Estimates for ideal, clean interfaces

R-3m Sr2NI(10-14) on Immm CsO(011) / ML-predicted r²SCAN+rVV10 / W_sep: 0.23 J/m²
CuInS2(101) [I-42d] with a PtAs2(110) [Pa-3] overlayer / ML-predicted r²SCAN+rVV10 / W_sep: 1 J/m²
Rb3AuO(110) [Pm-3m] with a TaN(100) [Fm-3m] overlayer / ML-predicted r²SCAN+rVV10 (remark: this method failed a lab check: work of separation) / W_sep: 0.36 J/m²
Nb2O5(110) with a Tl(0001) overlayer / ML-predicted r²SCAN+rVV10 (remark: this method failed a lab check: a work of adhesion's change between two substrates) / W_sep: 0.63 J/m²
CaI2(0001) [P-3m1] with a Nb(111) [Im-3m] overlayer / ML-predicted r²SCAN+rVV10 (remark: this method failed a lab check: work of separation) / W_sep: 0.66 J/m²
In(101) on TaN(10−11) (ε-TaN structure) / ML-predicted r²SCAN+rVV10 (remark: this method has passed no lab check, and failed one on pairs that react) / W_sep: 1.68 J/m²
TaIr3(110) [Pm-3m] with a MnAs(10-10) [P6_3/mmc] overlayer / ML-predicted r²SCAN+rVV10 / W_sep: 3.74 J/m²
Ca4As2O(001) [I4/mmm] with a SrPd5(0001) [P6/mmm] overlayer / ML-predicted r²SCAN+rVV10 (remark: this method failed a lab check: work of separation) / W_sep: 2.25 J/m²
La2O3(01-11) [P-3m1] with a SrIn2P2(0001) [P6_3/mmc] overlayer / ML-predicted r²SCAN+rVV10 / W_sep: 1.34 J/m²
Fm-3m ScSe(100) on P-3m1 SiTe2(0001) / ML-predicted r²SCAN+rVV10 / W_sep: 1.27 J/m²
BaSe(100) [Fm-3m] with an AlTaO4(010) [Pbcn] overlayer / ML-predicted r²SCAN+rVV10 / W_sep: 1.37 J/m²
Fm-3m Al(111) on R-3m HgIn(11-20) / ML-predicted r²SCAN+rVV10 / W_sep: 1.17 J/m²
TaO2(100) [P4_2/mnm] with a CaAg(111) [Cmcm] overlayer / ML-predicted r²SCAN+rVV10 / W_sep: 1.29 J/m²
P-3m1 PtSe2(0001) on P6/mmm YCu5(0001) / ML-predicted r²SCAN+rVV10 / W_sep: 1.63 J/m²
Fd-3m Ti2C(111) on Pnnm CaCl2(010) / ML-predicted r²SCAN+rVV10 (remark: this method failed a lab check: work of separation) / W_sep: 1.26 J/m²
SrGa4(101) [I4/mmm] with a Nb3Au(110) [Pm-3n] overlayer / ML-predicted r²SCAN+rVV10 / W_sep: 3.31 J/m²
Ge(111) [Fd-3m] with a PaAs(100) [Fm-3m] overlayer / ML-predicted r²SCAN+rVV10 (remark: this method failed a lab check: work of separation) / W_sep: 1.58 J/m²
K2PdCl6(100) [Fm-3m] with a NbIr(101) [P4/mmm] overlayer / ML-predicted r²SCAN+rVV10 (remark: this method failed a lab check: work of separation) / W_sep: 1.33 J/m²
CuAu(001) [P4/mmm] with a Fe3Si(100) [Fm-3m] overlayer / ML-predicted r²SCAN+rVV10 / W_sep: 4.25 J/m²
P63/mmc Co(0001) on I4/mmm Pt2Si(112) / ML-predicted r²SCAN+rVV10 / W_sep: 3.82 J/m²
Pnma Co2Si(001) on Fm-3m Ag(110) / ML-predicted r²SCAN+rVV10 / W_sep: 2.34 J/m²
Ca(111) [Fm-3m] with a PtAl(111) [P2_13] overlayer / ML-predicted r²SCAN+rVV10 / W_sep: 3.18 J/m²
Li3PO4(010) with a Cu(111) overlayer / ML-predicted r²SCAN+rVV10 (remark: this method failed a lab check: a work of adhesion's change between two substrates) / W_sep: 0.64 J/m²
Mg2Sn(111) [Fm-3m] with a NbRh3(111) [Pm-3m] overlayer / ML-predicted r²SCAN+rVV10 (remark: this method failed a lab check: work of separation) / W_sep: 2.53 J/m²
TiPtGe(100) [F-43m] with a Cu2ZnGeTe4(100) [I-4] overlayer / ML-predicted r²SCAN+rVV10 / W_sep: 1.67 J/m²
MoC(10−10) with a V(110) overlayer / ML-predicted r²SCAN+rVV10 (remark: this method has passed no lab check, and failed one on pairs that react) / W_sep: 6.78 J/m²
PtAs2(110) [Pa-3] with a CaIn2P2(0001) [P6_3/mmc] overlayer / ML-predicted r²SCAN+rVV10 / W_sep: 1.71 J/m²
SrZn2P2(0001) [P-3m1] with a Mo3Si(100) [Pm-3n] overlayer / ML-predicted r²SCAN+rVV10 (remark: this method failed a lab check: work of separation) / W_sep: 2.66 J/m²
ZnAs(010) [Pbca] with a MnS(100) [Fm-3m] overlayer / ML-predicted r²SCAN+rVV10 / W_sep: 0.68 J/m²
Fddd SrN6(011) on Fd-3m CoCr2O4(110) / ML-predicted r²SCAN+rVV10 / W_sep: 1.21 J/m²
Pm-3m ZrRh3(100) on Pm-3m TbHg(100) / ML-predicted r²SCAN+rVV10 / W_sep: 4.05 J/m²
Ti5Te4(110) [I4/m] with a TiC(100) [Fm-3m] overlayer / ML-predicted r²SCAN+rVV10 / W_sep: 0.89 J/m²